formula & symmetry & case & theory & result \\
\hline
magnesium gallium rhodium oxide (Mg$_2$Ga$_3$RhO$_8$) & No. 166 & at 300 K & ML-r²SCAN+U & lattice thermal conductivity κ$_{pure}$ of isotopically pure material 27.5 W m-1 K-1 \\
strontium calcium tin oxide (SrCa$_2$SnO) & No. 38 & - & ML-r²SCAN+rVV10 & lattice contribution to the thermal conductivity at room temperature (directional average, single isotope per element, r2SCAN + BTE) 3.5 W m-1 K-1 \\
TiGeO4 & I41/amd & temperature: 300 & ML-r²SCAN & lattice contribution to the thermal conductivity at room temperature (directional average, single isotope per element, r2SCAN + BTE) 5.1 W m-1 K-1 \\
Mg$_2$Sn$_2$Sb$_3$P & No. 119 & at 300 K & ML-r²SCAN+rVV10 & lattice thermal conductivity κ$_{pure}$ of isotopically pure material 8.2 W m-1 K-1 \\
silver magnesium fluoride (Ag$_2$MgF$_4$) & No. 65 & at 300 K & ML-r²SCAN & lattice thermal conductivity κ$_{pure}$ of isotopically pure material 2.09 W m-1 K-1 \\
BeGeF$_6$ & No. 163 & at 300 K & ML-r²SCAN+U & lattice thermal conductivity κ$_{pure}$ of isotopically pure material 5.4 W m-1 K-1 \\
silver lithium hydride (AgLiH$_4$) & No. 140 & at 300 K & ML-r²SCAN & lattice thermal conductivity κ$_{pure}$ of isotopically pure material 2.75 W m-1 K-1 \\
gallium monosulfide (GaS) & No. 165 & at 300 K & ML-r²SCAN+rVV10 & lattice thermal conductivity κ$_{pure}$ of isotopically pure material 23.8 W m-1 K-1 \\
zinc calcium sulfide (Zn$_3$CaS$_4$) & No. 160 & at 300 K & ML-r²SCAN & lattice thermal conductivity κ$_{pure}$ of isotopically pure material 5.8 W m-1 K-1 \\
Sr$_2$FeO$_3$Cl & No. 129 & at 300 K & ML-r²SCAN+U & lattice thermal conductivity κ$_{pure}$ of isotopically pure material 3.7 W m-1 K-1 \\
magnesium tungsten nitride (Mg$_3$WN$_4$) & No. 31 & at 300 K & ML-r²SCAN & lattice thermal conductivity κ$_{pure}$ of isotopically pure material 41 W m-1 K-1 \\
K$_9$Rb$_3$Ag$_{12}$As$_2$P$_6$ & No. 166 & - & ML-r²SCAN & lattice contribution to the thermal conductivity at room temperature (directional average, single isotope per element, r2SCAN + BTE) 0.64 W m-1 K-1 \\
PbYCuTe$_2$Se & No. 2 & at 300 K & ML-r²SCAN+rVV10 & lattice thermal conductivity κ$_{pure}$ of isotopically pure material 0.69 W m-1 K-1 \\
Tm(SO4)(OH) & P21/c & temperature: 300 & ML-r²SCAN & lattice contribution to the thermal conductivity at room temperature (directional average, single isotope per element, r2SCAN + BTE) 2.83 W m-1 K-1 \\
GaGeBS$_4$ & No. 4 & at 300 K & ML-r²SCAN+rVV10 & lattice thermal conductivity κ$_{pure}$ of isotopically pure material 3.5 W m-1 K-1 \\
LiCuIn2Se4 & I-4 & - & ML-r²SCAN+rVV10 & lattice contribution to the thermal conductivity at room temperature (directional average, single isotope per element, r2SCAN + BTE) 5.8 W m-1 K-1 \\